| compound | symmetry | system | theory | remark | result |
|---|---|---|---|---|---|
| monolayer BiOCl on W(100) | - | - | ML-r2SCAN+rVV10 with HSE06 band edges | this method failed a lab check | n-type Schottky barrier -0.59 eV |
| amorphous NScO4 on GaN | - | - | ML-r2SCAN with hybrid band edges | a learned potential made the glass; this method failed a lab check | conduction-edge offset (NScO4 relative to GaN) 2.00 eV |
| Hf3Ge2 on 4H-SiC (000-1) | - | - | ML-r²SCAN | - | interface energy per unit area 1.80 J/m² |
| Cu3Al2CrO6 | C2/m | neutral V_O defect, oxygen chemical potential at its upper limit | ML-r2SCAN+U | - | formation enthalpy 5.61 eV |
| hexagonal ScAl3C3 (0001)/cubic CsF (110) stack | - | - | ML-r2SCAN+rVV10 with HSE06 band edges | - | ΔEv (ScAl3C3 relative to CsF) 6.09 eV |
| CdSiO3 | P1 | V_Si defect | ML-r2SCAN with HSE06 band edges | further charges may be stable | ε(+1/0) − Ev 1.54 eV |
| Pd2MnIrO8 | Cmmm | - | ML-r²SCAN | - | elastic shear modulus 89 GPa |
| ZnC4H2O4(H2O)2 (2L) | - | - | ML-r2SCAN+rVV10 | this method failed a lab check | energy per unit area required to separate the layers 0.621 J/m² |
| Al2TiO5(110) | Pnnm | - | ML-r²SCAN | - | specific surface energy 0.96 J/m² |
| PbSnO3/KNb0.5Sb0.5O3 on LaInO3(001) | - | - | an ML model of a dielectric-dependent hybrid+SOC | this method failed a lab check | ΔEv (PbSnO3 relative to KNb0.5Sb0.5O3) 0.59 eV |
| amorphous Al0.61Si0.18Hf0.14La0.07O1.291N0.246 | - | - | ML-r2SCAN+rVV10 | a learned potential made the glass | formation energy -2.95 eV per atom |
| orthorhombic Pd7Se4 (110) contact to orthorhombic ScAlN2 (100) [wurtzite (11-20)] | - | - | ML-r2SCAN+rVV10 with HSE06 band edges | this method failed a lab check | n-type Schottky barrier 2.69 eV |